Estimated by a model fitted to DFT

With estimated r2SCAN+rVV10, we obtain for the monoclinic Ta<sub>2</sub>Te<sub>3</sub>(20-1)/tetragonal Mn<sub>2</sub>Au(103) interface a work of separation of 0.99 J/m².

Calculations on the hexagonal Hf<sub>2</sub>S(0001)/orthorhombic SrGa<sub>2</sub>Te<sub>4</sub>(010) interface with estimated r2SCAN+rVV10 (remark: this method failed a lab check: work of separation) yield a work of separation of 1.67 J/m².

Calculations on the tetragonal Hf<sub>3</sub>Ge(110)/bcc Nb(110) interface with estimated r2SCAN+rVV10 yield a work of separation of 4.22 J/m².

Calculations on the orthorhombic P(010)/SiC(100) (F-43m) interface with estimated r2SCAN+rVV10 yield a work of separation of 2.59 J/m².

Calculations on the tetragonal Ta<sub>5</sub>Si<sub>3</sub>(110)/trigonal CaSb<sub>2</sub>O<sub>6</sub>(10-11) interface with estimated r2SCAN+rVV10 (remark: this method failed a lab check: work of separation) yield a work of separation of 3.53 J/m².

Calculations on the hexagonal Mo<sub>2</sub>GaC(10-12)/orthorhombic CaSO<sub>4</sub>(001) interface with estimated r2SCAN+rVV10 (remark: this method failed a lab check: work of separation) yield a work of separation of 0.61 J/m².

With estimated r2SCAN+rVV10, we obtain for the orthorhombic NiGe(101)/rhombohedral RbYS<sub>2</sub>(0001) interface (remark: this method failed a lab check: work of separation) a work of separation of 0.37 J/m².

With estimated r2SCAN+rVV10, we obtain for the orthorhombic ScAlN<sub>2</sub>(100) [wurtzite (11-20)]/rhombohedral RbErO<sub>2</sub>(0001) interface a work of separation of 0.44 J/m².

Calculations on the tetragonal CoGa<sub>3</sub>(001)/PbFCl-type BaHCl(101) interface with estimated r2SCAN+rVV10 (remark: this method failed a lab check: work of separation) yield a work of separation of 1.06 J/m².

Calculations on the cubic CrN(100)/orthorhombic OsP<sub>2</sub>(101) interface with estimated r2SCAN+rVV10 yield a work of separation of 1.88 J/m².

Calculations on the B2 HoMg(100)/tetragonal SrMoO<sub>4</sub>(001) interface with estimated r2SCAN+rVV10 (remark: this method failed a lab check: work of separation) yield a work of separation of 2.6 J/m².

With estimated r2SCAN+rVV10, we obtain for the orthorhombic Hf<sub>3</sub>AlN(010)/hexagonal Hf<sub>5</sub>Si<sub>3</sub>(10-10) interface a work of separation of 4.16 J/m².

With estimated r2SCAN+rVV10, we obtain for the tetragonal V<sub>5</sub>Si<sub>3</sub>(100)/orthorhombic Ag<sub>3</sub>Sn(001) interface a work of separation of 2.65 J/m².

Calculations on the C-ended Ti<sub>3</sub>AlC(111) (antiperovskite structure)–Zr(0001) interface with estimated r2SCAN+rVV10 (remark: this method has passed no lab check, and failed one on pairs that react) yield a work of separation of 4.59 J/m².

Calculations on the fcc Au(100)/hexagonal AuSn(10-11) interface with estimated r2SCAN+rVV10 yield a work of separation of 1.95 J/m².

With estimated r2SCAN+rVV10, we obtain for the tetragonal CrO<sub>2</sub>(101)/body-centered tetragonal In(110) interface a work of separation of 1.58 J/m².